formula & space group & system & functional & remark & result \\
\hline
Rb2OsO2Br4 & I4/mmm & - & an ML model of an optimally tuned hybrid with spin-orbit coupling & - & predicted band gap 4.2 eV \\
amorphous W55Ni35P10 & - & - & ML-r²SCAN & a learned potential made the glass; the modulus is about 15% above a fully relaxed glass's & elastic modulus (E) 201 GPa \\
junction between InxGa1−xAs (x = 0.25) and GaAs1−xPx (x = 0.5625) on GaP(001) & - & - & ML-HSE06 + spin-orbit coupling & this method failed a lab check & conduction band offset Ec(GaAs0.4375P0.5625) − Ec(In0.25Ga0.75As) 0.4 eV \\
RbLi(NO3)2 & Pc, #7 & temperature: 300 & ML-r²SCAN & - & isotropic average of the lattice thermal conductivity tensor at 300 K without isotopic disorder (phonon Boltzmann equation, r2SCAN meta-GGA) 0.6 W/mK \\
InAl3P4 & P-43m, #215 & vacancy-mediated Al self-diffusion, ion charge: 3, path: the easiest & ML-r²SCAN on a learned potential's paths & - & migration energy 1.9 eV \\
two-layer V2CS2 & - & - & ML-r²SCAN+rVV10 & this method failed a lab check & work of separation W_sep 0.40 J/m² \\
amorphous Si–B–Ba–Al–O–N (31 at.% Si, 2.6 at.% B, 1.5 at.% Ba, 1.8 at.% Al, 49.2 at.% O and 13.9 at.% N) & - & - & ML-r²SCAN with HSE06's shift & a learned potential made the glass; this method failed a lab check & predicted band gap energy by the Tauc method 5.7 eV \\
Zn (0001)–rock salt-type CaO (001) interface & - & - & ML-r²SCAN+rVV10 & this method failed a lab check & W_sep 0.8 J/m² \\
Mg in Cu at 600 K & - & - & ML-r²SCAN & - & ΔG_seg (bulk → GB) -0.5 eV \\
Mg5In2Ni7Pd7Pt14 & P2/m, #10 & - & ML-r²SCAN & - & E_form -0.4 eV/atom \\
La3ZnAlS7 & P6_3, #173 & Zr substituting for La & ML-HSE06 & further charges may be stable & E(+/0) - E_VBM 2.3 eV \\
InS & R-3m, #166 & In vacancy & ML-r²SCAN+rVV10 with HSE06 band edges & further charges may be stable & E(0/-) - E_VBM 0.2 eV \\
Mo/ZnTe (110) stack & - & - & ML-r²SCAN & - & interface energy 1.6 J/m² \\
MgAlO(BO3) & C2/m, #12 & - & ML-r²SCAN & - & me* 0.5 mₑ \\
amorphous Si–Y–Sc–O (22.1 at.% Si, 9.3 at.% Y, 4.3 at.% Sc and 64.4 at.% O) & - & - & ML-r²SCAN & a learned potential made the glass & predicted band gap including tail states 4.6 eV \\
K2AgPCl6 & Fm-3m, #225 & - & ML-r²SCAN+rVV10 & - & me* 0.3 mₑ \\
SrCr2As2 & I4/mmm, #139 & neutral Sr vacancy, strontium-rich environment & ML-r²SCAN & - & formation energy 3.5 eV \\
FeAs2 (010) on a CuInSe2 (101) substrate & - & - & ML-r²SCAN+rVV10 with HSE06 band edges & - & valence band offset Ev(FeAs2) − Ev(CuInSe2) -0.2 eV \\
CeFe2Si2 & I4/mmm, #139 & (101) surface plane & ML-r²SCAN & - & specific surface energy 1.8 J/m² \\
Hf2TiNbCo2As4Ir2 & P2, #3 & - & ML-r²SCAN & - & shear modulus μ 79 GPa \\
HfCuGa & P6_3mc, #186 & - & ML-r²SCAN & - & bulk modulus B0 138 GPa \\
Sr2CaIn2N4 & C2/m, #12 & (20-1) surface plane, from the bulk band edges & ML-HSE06 & - & ionization potential 3.4 eV \\
La2Ni2Sb & P4/mbm & - & ML-r²SCAN & - & bulk modulus B0 74 GPa \\
Sr2DyNbO6 & P21/c & - & ML-r²SCANh & without LO-TO splitting & ω_max(Γ) 799 1/cm \\